These calculated values have been blurred a little, so none is exact

polar orthorhombic HfO2, nearest-neighbour configuration of a vacant O site and the V_Hf defect by approximate HSE06 (remark: v_Hf(-4) may not be converged; v_Hf can rearrange into a lower defect) => binding energy (positive if they attract) (v_Hf(-4) + v_O(+2) → v_Hf–v_O(-2)) 2.79 eV
4H-SiC, complex of an extra, interstitial carbon atom and a fluorine interstitial by approximate HSE06 (remark: the host may rearrange around C_i–F_i(+3)) => binding energy of the complex formed via C_i(+2) + F_i(+1) → C_i–F_i(+3) 1.68 eV